Machine-learning estimates, not calculations

Compound & System & Method & Result \\
\hline
3C-SiC & N$_\text{i}$-Cl$_\text{C}$ pair & estimated HSE06 & complex binding energy for Cl$_\text{C}^{+}$ + N$_\text{i}^{0}$ → (Cl$_\text{C}$-N$_\text{i}$)$^{+}$ (> 0 is attractive) 1.83 eV \\
baddeleyite-type HfO$_{2}$ & vanadium interstitial complexed with a Lu atom occupying a Hf lattice site & ML-estimated HSE06 & complex binding energy for Lu$_\text{Hf}^{-}$ + vanadium$_\text{i}^{2+}$ → (Lu$_\text{Hf}$-vanadium$_\text{i}$)$^{+}$ (> 0 is attractive) 0.69 eV \\
wurtzite GaN & Be$_\text{i}$-Si$_\text{Ga}$ pair & ML-estimated HSE06 & complex binding energy for neutral defects (> 0 is attractive) -0.2 eV \\